Ir alloyed with Tl (T = 750 K); ML-DFT (r2SCAN); GB segregation free energy: -1.12 eV
Ir alloyed with Hg (T = 850 K); ML-DFT (r2SCAN); GB segregation free energy: -0.95 eV
Co alloyed with Ba (T = 600 K); ML-DFT (r2SCAN); GB segregation free energy: -2.21 eV
Zr in Co at 650 K; ML-DFT (r2SCAN); GB segregation free energy: -0.99 eV
Ni alloyed with Mo (T = 900 K); ML-DFT (r2SCAN); GB segregation free energy: -0.28 eV
Ni alloyed with K (T = 450 K); ML-DFT (r2SCAN); GB segregation free energy: -2.03 eV
Re in Mo at 800 K; ML-DFT (r2SCAN); GB segregation free energy: -0.28 eV
Ni alloyed with Te (T = 850 K); ML-DFT (r2SCAN); GB segregation free energy: -0.92 eV
Sn in Rh at 750 K; ML-DFT (r2SCAN); GB segregation free energy: -0.53 eV
Pd alloyed with Tl (T = 900 K); ML-DFT (r2SCAN); GB segregation free energy: -0.25 eV
Ge in W at 450 K; ML-DFT (r2SCAN); GB segregation free energy: -1.53 eV
W alloyed with Cl (T = 650 K); ML-DFT (r2SCAN); GB segregation free energy: -2.80 eV
W alloyed with Os (T = 900 K); ML-DFT (r2SCAN); GB segregation free energy: -1.19 eV
Cu alloyed with P (T = 750 K); ML-DFT (r2SCAN); GB segregation free energy: -0.84 eV
Cu alloyed with Ga (T = 450 K); ML-DFT (r2SCAN); GB segregation free energy: -0.23 eV
Mo in Ni at 750 K; ML-DFT (r2SCAN); GB segregation free energy: -0.28 eV
Pd alloyed with Rh (T = 750 K); ML-DFT (r2SCAN); GB segregation free energy: -0.11 eV
Ni alloyed with Mn (T = 850 K); ML-DFT (r2SCAN); GB segregation free energy: -0.21 eV
Rh alloyed with Bi (T = 550 K); ML-DFT (r2SCAN); GB segregation free energy: -0.94 eV
Ru alloyed with Rh (T = 600 K); ML-DFT (r2SCAN); GB segregation free energy: -0.19 eV
Pd impurity in HCP Co at T = 400 K; ML-DFT (r2SCAN); GB segregation free energy: -0.27 eV
Ni alloyed with Cd (T = 900 K); ML-DFT (r2SCAN); GB segregation free energy: -0.72 eV
Au alloyed with Pt (T = 600 K); ML-DFT (r2SCAN); GB segregation free energy: -0.06 eV
W alloyed with Pt (T = 550 K); ML-DFT (r2SCAN); GB segregation free energy: -1.75 eV